Surrogate-model predictions

- rutile GeO2, interstitial bismuth diffusion, q=+5: estimated HSE06 migration barrier 2.01 eV
- ZrO2 [P42/nmc], Cl migration by the vacancy mechanism, tetragonal, on O's site, paired with a vacancy of O, charge +1: ML-HSE06 migration barrier 2.56 eV
- 3C-SiC, titanium–vacancy pair moving on the carbon sublattice, q=-2: surrogate r2SCAN migration barrier 4.8 eV